Estimates for ideal, clean interfaces

According to ML-estimated r2SCAN+rVV10, P6/mmm MgB2(0001) on C2/m TaTe2(20-1) has a work of separation of 0.88 J/m².

According to ML-estimated r2SCAN+rVV10, Fm-3m RbF(100) on Pna21 ZnCl2(010) has a work of separation of 0.44 J/m².

At the ML-estimated r2SCAN+rVV10 level, Cmcm ScGe(001) on R-3c CaCO3(10-14) (remark: this method failed a lab check: work of separation) shows a work of separation of 1.17 J/m².

According to ML-estimated r2SCAN+rVV10, P4/mmm CoPt(100) on Pbcn Rh2O3(100) (remark: this method failed a lab check: work of separation) has a work of separation of 2.79 J/m².

According to ML-estimated r2SCAN+rVV10, Fd-3m Ti2C(110) on Cmcm CrB(010) has a work of separation of 4.86 J/m².

According to ML-estimated r2SCAN+rVV10, orthorhombic La3TaO7(110) with an orthorhombic AgCuS(001) overlayer has a work of separation of 1.24 J/m².

At the ML-estimated r2SCAN+rVV10 level, tetragonal TaAs(001) with a TiSi2(021) (Cmcm) overlayer shows a work of separation of 4.13 J/m².

According to ML-estimated r2SCAN+rVV10, cubic LaN(100) with a half-Heusler LiZnN(110) overlayer has a work of separation of 1.21 J/m².

According to ML-estimated r2SCAN+rVV10, Pm-3m PdCu3(110) on R-3c Cr2O3(01-12) (remark: this method failed a lab check: work of separation) has a work of separation of 1.8 J/m².

At the ML-estimated r2SCAN+rVV10 level, tetragonal Sn(110) with a cubic TiW(111) [bcc (111)] overlayer shows a work of separation of 3.17 J/m².

According to ML-estimated r2SCAN+rVV10, hexagonal Tc(10-11) with a trigonal Ag2F(01-11) overlayer has a work of separation of 2.78 J/m².

At the ML-estimated r2SCAN+rVV10 level, Fm-3m InTe(110) on Pnma Ir2Si(001) shows a work of separation of 2 J/m².